Rough figures, taken from calculations and perturbed at random.

For reference, the approximate DFT (r2SCAN) lowest calculated energy vs. the NN pair (charge +2, separation 3.74 Å) for Si$_\text{Ga}$–O$_\text{N}$ in GaN is -0.21 eV.
The predicted p-SBH for TiNi3 on GaN(000-1) (remark: this method failed its lab check), using approximate r2SCAN with HSE06 band edges, is 1.94 eV.
According to approximate r2SCAN+rVV10 with HSE06 band edges, the barrier height for electrons going from AlSb to GeTe for Fm-3m GeTe(100) on F-43m AlSb(110) equals -0.43 eV.
We consider P on C's site next to P on Si's site in 4H-SiC (P63mc), for which the approximate hybrid DFT (HSE06) pairing energy (energy cost of separating the pair) for P$_\text{C}^{+1}$ + P$_\text{Si}^{+1}$ ⇌ (P$_\text{C}$–P$_\text{Si}$)$^{+2}$ is -0.90 eV.
The lowest calculated energy vs. the NN pair (charge +1, separation 4.52 Å) that approximate DFT (r2SCAN) assigns to C$_\text{Si}$–As$_\text{Si}$ in Si is about -0.47 eV.
